A fitted model's guesses for possibly hypothetical materials.

With ML-r2SCAN, quasi-harmonic to first order, we obtain for ScIn [Pnma] a r²SCAN orientation-averaged coefficient of linear thermal expansion at 300 K of 13.0 ppm/K.

With ML-r2SCAN+rVV10, we obtain for titanium ditelluride [P-3m1, trigonal] an orientation-averaged linear expansion coefficient α(300 K) of 16.9 ppm/K.

Calculations on NaCl-type gadolinium arsenide with ML-r2SCAN, quasi-harmonic to first order yield a r²SCAN orientation-averaged coefficient of linear thermal expansion at 300 K of 10.0 ppm/K.

With ML-r2SCAN+rVV10, we obtain for CuIn2AsSe2 [I-4m2, tetragonal] an orientation-averaged linear expansion coefficient α(300 K) of 7.1 ppm/K.

With ML-r²SCAN, we obtain for Sc5S4 [C2/m] an orientation-averaged linear expansion coefficient α(300 K) of 11.1 ppm/K.

Calculations on LiAc2MnO6 [Fm-3m, cubic] with ML-r2SCAN, quasi-harmonic to first order yield a r²SCAN orientation-averaged coefficient of linear thermal expansion at 300 K of 15.7 ppm/K.

Calculations on Y5Zr6ZnB20 [P6/mmm] with ML-r2SCAN, quasi-harmonic to first order yield a r²SCAN orientation-averaged coefficient of linear thermal expansion at 300 K of 6.4 ppm/K.

With ML-r2SCAN, quasi-harmonic to first order, we obtain for HoZrNb2Mo2C6 [P-3m1, trigonal] a r²SCAN orientation-averaged coefficient of linear thermal expansion at 300 K of 6.2 ppm/K.

Calculations on cadmium aluminate [P21/m, monoclinic] with ML-r²SCAN yield an orientation-averaged linear expansion coefficient α(300 K) of 7.0 ppm/K.

With ML-r2SCAN, quasi-harmonic to first order, we obtain for La2Nd4Co6Sn9 [P-4m2, tetragonal] a r²SCAN orientation-averaged coefficient of linear thermal expansion at 300 K of 12.7 ppm/K.

Calculations on ScAsS3 [Cmc21, orthorhombic] with ML-r2SCAN+rVV10, quasi-harmonic to first order yield a r²SCAN orientation-averaged coefficient of linear thermal expansion at 300 K of 11.8 ppm/K.

With ML-r2SCAN, quasi-harmonic to first order, we obtain for CuAu6Al2 [Fmmm, orthorhombic] a r²SCAN orientation-averaged coefficient of linear thermal expansion at 300 K of 17.3 ppm/K.

Calculations on Cu4PbP10 [R3m, rhombohedral] with ML-r2SCAN, quasi-harmonic to first order yield a r²SCAN orientation-averaged coefficient of linear thermal expansion at 300 K of 9.9 ppm/K.

Calculations on K2TlZn2F7 [I4/mmm] with ML-r2SCAN, quasi-harmonic to first order yield a r²SCAN orientation-averaged coefficient of linear thermal expansion at 300 K of 24.2 ppm/K.

Calculations on LuSiBO5 [P21/c] with ML-r²SCAN yield an orientation-averaged linear expansion coefficient α(300 K) of 4.3 ppm/K.

With ML-r²SCAN, we obtain for Y5Zn8B2Pd3Pt4 [P6222, hexagonal] an orientation-averaged linear expansion coefficient α(300 K) of 12.3 ppm/K.

Calculations on Ca7In2GaAg6 [P-1, triclinic] with ML-r²SCAN yield an orientation-averaged linear expansion coefficient α(300 K) of 18.6 ppm/K.

With ML-r²SCAN, we obtain for La3MnGaS7 [P63, hexagonal] an orientation-averaged linear expansion coefficient α(300 K) of 11.6 ppm/K.

With ML-r²SCAN, we obtain for Mn [P-421m] an orientation-averaged linear expansion coefficient α(300 K) of 16.6 ppm/K.

With ML-r²SCAN, we obtain for Ba2CrO5 [Pna21, orthorhombic] an orientation-averaged linear expansion coefficient α(300 K) of 18.0 ppm/K.

Calculations on Ca2O3 [P21/c, monoclinic] with ML-r²SCAN yield an orientation-averaged linear expansion coefficient α(300 K) of 12.4 ppm/K.

Calculations on V3RhC [C2/m, monoclinic] with ML-r2SCAN, quasi-harmonic to first order yield a r²SCAN orientation-averaged coefficient of linear thermal expansion at 300 K of 6.8 ppm/K.

Calculations on TiSO4 [Fmm2] with ML-r²SCAN yield an orientation-averaged linear expansion coefficient α(300 K) of 8.5 ppm/K.

Calculations on LaReO2F5 [R-3m, rhombohedral] with ML-r²SCAN yield an orientation-averaged linear expansion coefficient α(300 K) of 13.2 ppm/K.

With ML-r²SCAN, we obtain for GaPdFe [F-43m, cubic] an orientation-averaged linear expansion coefficient α(300 K) of 14.0 ppm/K.

Calculations on C5H10CuO6 [P21, monoclinic] with ML-r2SCAN, quasi-harmonic to first order yield a r²SCAN orientation-averaged coefficient of linear thermal expansion at 300 K of 18.8 ppm/K.

With ML-r2SCAN, quasi-harmonic to first order, we obtain for BaPaAl4Fe2 [Cmm2] a r²SCAN orientation-averaged coefficient of linear thermal expansion at 300 K of 12.2 ppm/K.

Calculations on Ni4S [P-421c, tetragonal] with ML-r²SCAN yield an orientation-averaged linear expansion coefficient α(300 K) of 13.9 ppm/K.

With ML-r2SCAN+rVV10, quasi-harmonic to first order, we obtain for BiGa7Se20 [Cm, monoclinic] a r²SCAN orientation-averaged coefficient of linear thermal expansion at 300 K of 13.0 ppm/K.

With ML-r²SCAN, we obtain for Sc3B2 [P4/mbm, tetragonal] an orientation-averaged linear expansion coefficient α(300 K) of 8.7 ppm/K.

With ML-r2SCAN, quasi-harmonic to first order, we obtain for Pr2Ga [Pnma, orthorhombic] a r²SCAN orientation-averaged coefficient of linear thermal expansion at 300 K of 12.6 ppm/K.

With ML-r²SCAN, we obtain for PuSc7Sn3Pb3 [I-42m, tetragonal] an orientation-averaged linear expansion coefficient α(300 K) of 11.9 ppm/K.